Output of a DFT surrogate.

crystal, symmetry, functional, result
Ir2Sn10InSc, P1, ML-DFT-r2SCAN, "resistivity × MFP, worst axis 49.0 ×10⁻¹⁶ Ω m²"
GaTe2As3Pd5Au, P42/mbc, ML-DFT-r2SCAN, reflectivity at 450 nm 54.2 %